A fitted model's guesses (not calculations).

When P63/mmc Nb2AlC(0001) on P42/mnm MgF2(100) is calculated with ML-r2SCAN+rVV10 with HSE06 band edges (remark: this method failed a lab check), the n-SBH is 2.46 eV.
When amorphous Sb93Mg7 oxide is calculated with ML-DFT (r2SCAN) (remark: a learned potential made the glass), the formation energy per atom (ΔEf) is -1.84 eV atom⁻¹.
When a lanthanum zirconate (110)/platinum(II) sulfide (101) junction is calculated with ML-r2SCAN+rVV10 (remark: this method failed a lab check), the work of separation is 0.85 J/m².
We ran ML-DFT (r2SCAN) on C5 Hf4 W2 Zn1 (P6₃/mmc) and found that its bulk elastic modulus is 242 GPa.
We ran ML-r2SCAN+rVV10 on an InGaAs₂ (100) [zincblende (110)]/Zr₃GeO₈ (001) junction, fit 2 (remark: this method failed a lab check) and found that its work of separation is 0.60 J/m².
We ran ML-DFT (r2SCAN) on Al6 Mg4 O12 Se1 (I4̄3m) (at 300 K) and found that its κ_lat without phonon-isotope scattering is 15.2 W m-1 K-1.
We ran ML-DFT (r2SCAN) on Ho2InAsSO10 (P-1) and found that its optical dielectric constant is 3.41.
When amorphous Hf44Ge38Al18 oxynitride with 13% N is calculated with ML-r2SCAN+rVV10 (remark: a learned potential made the glass), the formation energy per atom (E_form) is -2.63 eV atom⁻¹.
When the CuPd (110)/yttrium orthosilicate (1̄11) (X2 oxyorthosilicate structure) interface is calculated with ML-r2SCAN+rVV10 (remark: this method failed a lab check), the work of separation is 1.17 J/m².
We ran ML-DFT (r2SCAN) on W3Hf on amorphous HfO2 (remark: a learned potential made the glass; this method failed a lab check) and found that its effective work function is 3.67 eV.
When a dilute Pd solute in Al (P63/mmc) is calculated with ML-DFT (r2SCAN), the impurity solution energy relative to its pure element is -1.43 eV.
We ran ML-DFT (r2SCAN) on Ba9 S22 Se8 Sn7 Sr14 (P1) and found that its optical dielectric constant is 5.68.